Learned estimates of DFT results for materials that may not exist

Sc3SbS2 (space group #71) / ML-DFT-r2SCAN / Poisson's ratio σ 0.250
Mo6ScS8 (space group #1) / ML-DFT-r2SCAN / Poisson's ratio σ 0.316
Al5Ru6Ta (space group #65) / ML-DFT-r2SCAN / Poisson's ratio σ 0.278
Ac8In20Br2CoO6 (space group #2) / ML-r2SCAN+rVV10 / Poisson's ratio σ 0.284
GaTb4S3 (space group #221) / ML-r2SCAN+rVV10 / Poisson's ratio σ 0.233
In3Ir2RhY3 (space group #51) / ML-DFT-r2SCAN / Poisson's ratio σ 0.349
Mg2Fe9Sc (space group P4/mmm) / ML-DFT-r2SCAN / Poisson's ratio σ 0.330
Al3SiN (space group #62) / ML-r2SCAN+rVV10 / Poisson's ratio σ 0.251
Eu7Br2F12 (space group P-4) / ML-DFT-r2SCAN / Poisson's ratio σ 0.310
SbY2F12 (space group #2) / ML-r2SCAN+rVV10 / Poisson's ratio σ 0.275
RhAlMgCa2O7 (space group #11) / ML-DFT-r2SCAN / Poisson's ratio σ 0.282
ScSi2 (space group #12) / ML-DFT-r2SCAN / Poisson's ratio σ 0.247
IrTa2Zr2 (space group #139) / ML-DFT-r2SCAN / Poisson's ratio σ 0.345
Cu2ZnMg2P2F20 (space group #13) / ML-r2SCAN+U+rVV10 / Poisson's ratio σ 0.266
Sr3Ga15Mo2Rh4 (space group Immm) / ML-DFT-r2SCAN / Poisson's ratio σ 0.252
Sn2IrLa2 (space group #12) / ML-DFT-r2SCAN / Poisson's ratio σ 0.321
YMo4NbSi4 (space group P4/m) / ML-DFT-r2SCAN / Poisson's ratio σ 0.260
C11H11CdSbO5 (space group P-1) / ML-r2SCAN+rVV10 / Poisson's ratio σ 0.298
FeGa2Zn4F16 (space group #82) / ML-r2SCAN+U / Poisson's ratio σ 0.362
TiAl4O8 (space group #12) / ML-DFT-r2SCAN / Poisson's ratio σ 0.267
MnYRaSe4 (space group #11) / ML-r2SCAN+rVV10 / Poisson's ratio σ 0.324
WTa7 (space group #139) / ML-DFT-r2SCAN / Poisson's ratio σ 0.356
V2TiBaO8 (space group #4) / ML-DFT-r2SCAN / Poisson's ratio σ 0.262
Sc10Th6CaSe8S10 (space group #148) / ML-DFT-r2SCAN / Poisson's ratio σ 0.277
TiMg23Y8Si2C (space group #225) / ML-DFT-r2SCAN / Poisson's ratio σ 0.256
PdIr4B4 (space group #2) / ML-DFT-r2SCAN / Poisson's ratio σ 0.375
Ca3Zn2Au (space group Cmmm) / ML-DFT-r2SCAN / Poisson's ratio σ 0.272
Rh3Pt14Cu3 (space group #229) / ML-DFT-r2SCAN / Poisson's ratio σ 0.344
Zr6ZnBi2 (space group P-62m) / ML-DFT-r2SCAN / Poisson's ratio σ 0.271
AuSc2Si3 (space group #69) / ML-DFT-r2SCAN / Poisson's ratio σ 0.286
Nb3SbTe3 (space group P63/m) / ML-DFT-r2SCAN / Poisson's ratio σ 0.248
RhPtCr3La2N5 (space group #121) / ML-DFT-r2SCAN / Poisson's ratio σ 0.316